Values estimated by a neural network for real and hypothetical materials (not first-principles results)

Task: estimate the ML-r2SCAN with HSE06 band edges result for F on S's site in CaS (Fm-3m) (remark: further charges may be stable).
Answer: donor level (0/+) above Ev 3.4 eV

Q: What does ML-r2SCAN give for Hf2ZrIr3 (Cmmm)?
A: The G-modulus is 59 GPa.

Q: What does an ML model of the study of adsorption in HSE06 (starting from r2SCAN's structures) give for the trigonal ZrTi5N2 (0001) surface (P3m1, no. 156)?
A: The energy of adsorption of CO from the Heyd–Scuseria–Ernzerhof (HSE06) functional is -3.5 eV.

Q: What does ML-r2SCAN+rVV10 give for NbRuSb (100) on top of As2Te3 (100) (remark: this method failed a lab check)?
A: The W_sep is 1.7 J/m2.